A fitted model's guesses

| crystal | symmetry | method | bulk modulus B$_{0}$ [GPa] |
|---|---|---|---|
| Cu$_{2}$CdGaTe$_{4}$ | I-4, No. 82 | ML-r²SCAN+rVV10 | 55 |
| BiAsS | P4/nmm, No. 129 | ML-r2SCAN | 51.9 |
| CaMn$_{2}$F$_{6}$ | P-31m, No. 162 | ML-r2SCAN | 79 |
| Hf4Al2IrGe | R-3m | ML-r2SCAN | 140 |
| BaIrGe$_{3}$ | P4/nmm, No. 129 | ML-r2SCAN | 84 |
| ordered Cd$_{0.5}$Zn$_{0.5}$P$_{2}$ | Pc, No. 7 | ML-r²SCAN+rVV10 | 71 |
| ScMnRhSi$_{2}$ | I-4m2, No. 119 | ML-r2SCAN | 141 |
| Co$_{3}$Rh$_{2}$Pd$_{4}$ | R-3m, No. 166 | ML-r2SCAN | 199 |
| Os$_{2}$GaP$_{3}$ | C2, No. 5 | ML-r2SCAN | 204 |
| WCo2Pt | P4/mmm | ML-r2SCAN | 256 |
| Ba$_{2}$SrGe$_{3}$C$_{4}$N$_{6}$ | P3, No. 143 | ML-r2SCAN | 50.1 |
| monoclinic KBiP4O12 | P21/c | ML-r2SCAN | 41.0 |
| BaPd$_{4}$O$_{8}$ | R-3m, No. 166 | ML-r2SCAN | 78 |
| CsLiLa$_{2}$MgS$_{5}$ | Fdd2, No. 43 | ML-r²SCAN+rVV10 | 41.4 |
| Ca$_{6}$Ag$_{2}$OI | Fm-3m, No. 225 | ML-r2SCAN | 38.3 |
| ordered K$_{1.5}$Rb$_{4.5}$BeCu$_{3}$Sb$_{5}$ | P1, No. 1 | ML-r²SCAN+rVV10 | 19.8 |